{"compound": "α-Al(111) on top of cubic ZrN(100)", "method": "ML-r2SCAN+rVV10", "remark": "this method failed a lab check", "interfacial work of separation [J/m2]": 1.6}
{"compound": "Be3Mg12O16", "space_group": "I4/mmm", "method": "ML-r2SCAN+U", "predicted band-gap energy [eV]": 3.7}
{"compound": "Te63Se26Nb11 glass", "method": "ML-r2SCAN meta-GGA", "remark": "a learned potential made the glass", "static k value": 29}
{"compound": "PuCu2Cl8", "space_group": "P-1", "method": "ML-r2SCAN+U+rVV10", "hole mass [m₀]": 6}
{"compound": "(-221) BeZn11Si12As24 surface", "space_group": "P1", "method": "ML-r2SCAN meta-GGA", "surface energy per unit area [J/m2]": 0.8}
{"compound": "La4Zr2Ge7Pd12Pt2", "space_group": "P-62m", "system": "(11-21) surface", "method": "ML-r2SCAN meta-GGA", "work function Φ [eV]": 3.9}
{"compound": "δ-Ni2Si(001) contact on rhombohedral InF3(0001)", "method": "ML-r2SCAN+rVV10 with HSE06 band edges", "remark": "this method failed a lab check", "n-type SBH [eV]": 1.0}
{"compound": "In2Bi2S5", "space_group": "P-3m1", "method": "ML-r2SCAN+rVV10", "predicted band-gap energy [eV]": 0.0}
{"compound": "(210) AlH surface", "space_group": "Fm-3m", "method": "ML-r2SCAN meta-GGA", "work function Φ [eV]": 4.0}
{"compound": "GeBi4O8", "space_group": "F-43m", "method": "ML-HSE06 with spin-orbit coupling where it matters, averaged at 300 K, over all directions", "HSE06 mean hole effective mass m_h* [m₀]": 2.6}
{"compound": "(311) GaNiMg2 surface", "space_group": "Fm-3m", "method": "ML-r2SCAN meta-GGA", "work function Φ [eV]": 3.6}
{"compound": "SnZn2GeP4", "space_group": "Pnc2", "method": "ML-r2SCAN meta-GGA", "average lattice thermal conductivity κ_L at 300 K without isotope scattering (Boltzmann transport equation, r2SCAN) [W/(m·K)]": 39}
{"compound": "rhombohedral InBO3(10-11) on top of orthorhombic Si2N2O(110)", "method": "ML-r2SCAN+rVV10", "remark": "this method failed a lab check", "interfacial work of separation [J/m2]": 1.9}
{"compound": "GaAs(110) covered by Zr", "method": "ML-r2SCAN meta-GGA", "interface energy E_int [J/m2]": -1.7}
{"compound": "I41/a CaZnF4(001) on I-42m Cu2ZnGeSe4(101)", "method": "ML-r2SCAN+rVV10", "remark": "this method failed a lab check", "interfacial work of separation [J/m2]": 0.5}
{"compound": "cubic TiC(100) on top of cubic Sc2O3(100), fit 3", "method": "ML-r2SCAN+rVV10", "remark": "this method failed a lab check", "interfacial work of separation [J/m2]": 1.1}
{"compound": "W", "space_group": "Pm-3n", "system": "dilute In solute", "method": "ML-r2SCAN meta-GGA", "ΔH_sol (elemental solute reference) [eV]": 1.9}
{"compound": "GeO2-HfO2 glass (molar ratio 68:32)", "method": "ML-r2SCAN meta-GGA", "remark": "a learned potential made the glass", "static k value": 10}
{"compound": "GaY4C3", "space_group": "Pbam", "method": "ML-r2SCAN+rVV10", "formation energy from the elements [eV/atom]": -0.5}
{"compound": "Pbcn AlTaO4(010) on P-6m2 TaN(10-10)", "method": "ML-r2SCAN+rVV10", "remark": "this method failed a lab check", "interfacial work of separation [J/m2]": 1.2}
{"compound": "crystalline Ir3Ag/amorphous ZrO2 gate stack", "method": "ML-r2SCAN meta-GGA", "remark": "a learned potential made the glass; this method failed a lab check", "effective workfunction Φ_eff [eV]": 4.8}
{"compound": "Au3Os on amorphous SiO2", "method": "ML-r2SCAN meta-GGA", "remark": "a learned potential made the glass", "unrelaxed W_sep [J/m2]": 0.1}
{"compound": "cubic YZn(100) contact on hexagonal MoSe2(0001)", "method": "ML-r2SCAN+rVV10 with HSE06 band edges", "remark": "this method failed a lab check", "n-type SBH [eV]": 0.5}
{"compound": "La2O3-WO3-Al2O3 glass (molar ratio 33.3:63.9:2.7)", "method": "ML-r2SCAN+rVV10", "remark": "a learned potential made the glass", "formation energy per atom (E_form) [eV/atom]": -3.0}